Properties predicted by machine learning for possibly hypothetical materials (not calculations).

We ran ML-r2SCAN with HSE06 band edges on an O vacancy in MgMnO4Sc (P2/m, monoclinic) (under the most favorable growth conditions for the defect) (remark: further charges may be stable) and found that its formation energy for EF in the middle of the band gap is 1.69 eV. When substitutional S on the N site in BrNZr (R-3m, rhombohedral) (under the most favorable growth conditions for the defect) is calculated with ML-r2SCAN+rVV10 with HSE06 band edges (remark: further charges may be stable), the formation energy for EF in the middle of the band gap is 1.10 eV.